Machine-learning estimates, not calculations

When Ce (001) in contact with AlN (10−10) is calculated with surrogate r2SCAN+rVV10 (remark: this method failed its lab check), the interface separation energy is 2.24 J/m^2.

We ran surrogate r2SCAN+rVV10 on Hf (0001) in contact with MoC (10−10) (remark: this method has passed no lab check, and failed one on pairs that react) and found that its interface separation energy is 5.82 J/m^2.

We ran surrogate r2SCAN+rVV10 on Cmcm HfGe2(001) on Pbca ZnAs(010) (remark: this method failed a lab check: work of separation) and found that its work of separation per unit area is 1.33 J/m^2.

We ran surrogate r2SCAN+rVV10 on Pm-3m Ti3InN(111) on Pm-3m MgPd(111) and found that its work of separation per unit area is 3.11 J/m^2.

When Y₂C (10-14) [R-3m] deposited on WN (10-10) [P-6m2] is calculated with surrogate r2SCAN+rVV10, the work of separation per unit area is 2.47 J/m^2.

We ran surrogate r2SCAN+rVV10 on Ta₂Ni (110) [I4/mcm] deposited on RbH (110) [Fm-3m] (remark: this method failed a lab check: work of separation) and found that its work of separation per unit area is 1.58 J/m^2.

We ran surrogate r2SCAN+rVV10 on La₂O₂Se (0001) [P-3m1] deposited on MgAl₂Se₄ (0001) [R-3m] and found that its work of separation per unit area is 0.42 J/m^2.

When V(110) on TiO2(101) (rutile structure) is calculated with surrogate r2SCAN+rVV10 (remark: this method failed a lab check: a work of adhesion's change between two substrates), the interface separation energy is 3.19 J/m^2.

When TmAu (110) [Pm-3m] deposited on TaN (10-11) [P-62m] is calculated with surrogate r2SCAN+rVV10, the work of separation per unit area is 2.77 J/m^2.

We ran surrogate r2SCAN+rVV10 on La (001) in contact with Li₂SiO₃ (100) (remark: this method failed a lab check: a work of adhesion's change between two substrates) and found that its interface separation energy is 0.66 J/m^2.

We ran surrogate r2SCAN+rVV10 on HoHg (110) [Pm-3m] deposited on Bi₂Se₃ (0001) [R-3m] (remark: this method failed a lab check: work of separation) and found that its work of separation per unit area is 1.62 J/m^2.

When TiSi₂ (010) [Cmcm] deposited on V₂AlC (0001) [P6₃/mmc] is calculated with surrogate r2SCAN+rVV10, the work of separation per unit area is 5.1 J/m^2.

We ran surrogate r2SCAN+rVV10 on YPd₃ (110) [Pm-3m] deposited on TiAl (001) [P4/mmm] and found that its work of separation per unit area is 4.58 J/m^2.

We ran surrogate r2SCAN+rVV10 on TaO₂ (101) [P4₂/mnm] deposited on HfRu (110) [Pm-3m] and found that its work of separation per unit area is 2.56 J/m^2.

We ran surrogate r2SCAN+rVV10 on Co₂MnGe (111) [Fm-3m] deposited on MgO (100) [Fm-3m] (remark: this method failed a lab check: work of separation) and found that its work of separation per unit area is 1.36 J/m^2.

When Fm-3m CrN(100) on P4/nmm LaSF(001) is calculated with surrogate r2SCAN+rVV10, the work of separation per unit area is 0.77 J/m^2.

We ran surrogate r2SCAN+rVV10 on NiMnSb (100) [F-43m] deposited on Mo₃Si (110) [Pm-3n] and found that its work of separation per unit area is 4.18 J/m^2.

We ran surrogate r2SCAN+rVV10 on C2/m TaSb2(001) on Cmcm FeAl6(100) and found that its work of separation per unit area is 2.56 J/m^2.

When Cr₃Si (111) [Pm-3n] deposited on CoSi₂ (111) [Fm-3m] is calculated with surrogate r2SCAN+rVV10, the work of separation per unit area is 5.09 J/m^2.

We ran surrogate r2SCAN+rVV10 on Ti (10-10) [P6₃/mmc] deposited on Nb₂B₃ (010) [Cmcm] and found that its work of separation per unit area is 4.5 J/m^2.

We ran surrogate r2SCAN+rVV10 on YB₂ (10-11) [P6/mmm] deposited on HfTe₅ (010) [Cmcm] and found that its work of separation per unit area is 1.02 J/m^2.

When P-62m Pd2Si(11-21) on P63/mmc V2AlC(0001) is calculated with surrogate r2SCAN+rVV10, the work of separation per unit area is 4.42 J/m^2.

When Nb₂AlC (10-10) [P6₃/mmc] deposited on In (110) [I4/mmm] is calculated with surrogate r2SCAN+rVV10, the work of separation per unit area is 1.83 J/m^2.

When Sr₂Ge (010) [Pnma] deposited on GaPO₄ (0001) [P3₁21] is calculated with surrogate r2SCAN+rVV10, the work of separation per unit area is 2.79 J/m^2.

When Nb₃Pt (110) [Pm-3n] deposited on LaPb₃ (100) [Pm-3m] is calculated with surrogate r2SCAN+rVV10, the work of separation per unit area is 2.56 J/m^2.

When TiAl (001) [P4/mmm] deposited on ScNiSb (110) [F-43m] is calculated with surrogate r2SCAN+rVV10 (remark: this method failed a lab check: work of separation), the work of separation per unit area is 3.17 J/m^2.

When In (001) [I4/mmm] deposited on CuS (0001) [P6₃/mmc] is calculated with surrogate r2SCAN+rVV10, the work of separation per unit area is 1.1 J/m^2.

When FeP₂ (101) [Pnnm] deposited on LaAlO₃ (110) [Pm-3m] is calculated with surrogate r2SCAN+rVV10, the work of separation per unit area is 1.39 J/m^2.

We ran surrogate r2SCAN+rVV10 on Ir₃Ge₇ (100) [Im-3m] deposited on ThGe (100) [Fm-3m] and found that its work of separation per unit area is 2.06 J/m^2.

When I-42m Cu2ZnGeS4(110) on Pnma MoO3(100) is calculated with surrogate r2SCAN+rVV10, the work of separation per unit area is 0.25 J/m^2.

We ran surrogate r2SCAN+rVV10 on HfSi₂ (001) [Cmcm] deposited on PbS (100) [Fm-3m] (remark: this method failed a lab check: work of separation) and found that its work of separation per unit area is 1.1 J/m^2.

When Pm-3m PaIr3(110) on Pm-3m SrTl(110) is calculated with surrogate r2SCAN+rVV10, the work of separation per unit area is 3.43 J/m^2.